ML-r2SCAN with HSE06 band edges gives Ni on the Ge site (Ni_{Ge}) in alpha-magnesium orthogermanate (remark: further charges may be stable) an ε(0/1-) − Ev of 2.57 eV. ML-HSE06 gives interstitial Sc (Sc_{i}) in scandium oxyfluoride (space group P21/m) (remark: further charges may be stable) an ε(0/1-) − Ev of 5.99 eV. ML-r2SCAN with HSE06 band edges predicts that Ge on the P site (Ge_{P}) in PdP10 (space group Cmc21) (remark: further charges may be stable) has an ε(0/1-) − Ev of 0.48 eV. ML-r2SCAN with HSE06 band edges gives Sb on Bi's site in Bi7InSb8O32 (space group C2) (remark: further charges may be stable) an ε(0/1-) − Ev of 3.37 eV. ML-r2SCAN+rVV10 with HSE06 band edges gives Sb on Te's site in BaTe (space group Fm-3m) (remark: further charges may be stable) an ε(0/1-) − Ev of 1.02 eV. ML-r2SCAN with HSE06 band edges predicts that S on Ge's site in MgGeO3 (space group R3c) (remark: further charges may be stable) has an ε(0/1-) − Ev of 4.81 eV. ML-r2SCAN with HSE06 band edges gives Mg on the Ga site (Mg_{Ga}) in gallium oxide (space group R-3c) (remark: further charges may be stable) an ε(0/1-) − Ev of 1.01 eV. ML-r2SCAN with HSE06 band edges gives N on S's site in AgCdPS4 (space group Pna21) (remark: further charges may be stable) an ε(0/1-) − Ev of 0.72 eV. ML-r2SCAN with HSE06 band edges gives Cr on the Ge site (Cr_{Ge}) in Al2BaGe2O7F2 (space group P-1) (remark: further charges may be stable) an ε(0/1-) − Ev of 4.66 eV. ML-DD-RSH-CAM gives an O vacancy defect (v_{O}) in strontium orthogermanate (space group P-3m1) (remark: further charges may be stable) an ε(0/1-) − Ev of 6.80 eV. ML-HSE06 predicts that the H interstitial (H_{i}) in Mg3CsGe3ClO13 (space group P4/nbm) (remark: further charges may be stable) has an ε(0/1-) − Ev of 3.18 eV. ML-r2SCAN with HSE06 band edges predicts that the H interstitial (H_{i}) in Si5O4N4 (space group Pmc21) (remark: further charges may be stable) has an ε(0/1-) − Ev of 3.95 eV.